formula  symmetry  theory  modulus of rigidity (G) [GPa]
Rb1 Rh28 Sb4  Fm-3m, cubic  ML-DFT (r2SCAN)  79
kambaldaite (NaNi₄(CO₃)₃(OH)₃·3H₂O)  -  ML-r2SCAN+U+rVV10  36.0
Cd3 Se5 Zn2  I-4m2, tetragonal  ML-r2SCAN+rVV10  18.9
Al2 B14 Ba1 C3  Pmc2₁, orthorhombic  ML-DFT (r2SCAN)  162